Estimates, from a fitted model

Columns: ML-estimated Debye temperature θ_D [kelvin]; ML-estimated highest Raman-active frequency [cm⁻¹]; ML-estimated Youngs modulus [GPa]; ML-estimated formation enthalpy [eV/atom]; ML-estimated thermal conductivity [W/(cm K)]
ZrCdI3 = 130 217 27.2 -0.95 0.0059
Al0.26Ga0.74As = 350 364 109 -0.47 0.134
Pr0.9Ir0.08Fe3.92Sb12 = 300 254 136 -0.22 0.0156
SrCu2As0.74Sb1.26 = 230 190 62 -0.54 0.151
Tm0.08Eu1.92O3 = 350 584 145 -3.48 0.0359
CrAgCu4 = 290 271 125 0.05 0.357
R32 Ni4Pt3Si = 310 330 207 -0.30 0.396
Ce2B4Rh5 = 400 658 236 -0.74 0.124
Li0.88Nb3O0.57N3.43 = 470 727 310 -1.35 0.137
TbAg2F = 230 230 86 -1.36 0.340
LaAlPd4 = 290 293 131 -0.85 0.251
LiC2S2N4H7 = 250 3459 12.3 -0.21 0.0204
CePt3B0.62Si0.38 = 230 507 168 -0.95 0.136
Sr0.9Sb0.84Se0.75S0.25 = 210 258 54 -1.40 0.0091
Ti5In2Al = 350 347 138 -0.28 0.0372
Ba1.3Sr0.7TbNbCe0.018O6.036 = 410 803 176 -3.40 0.0175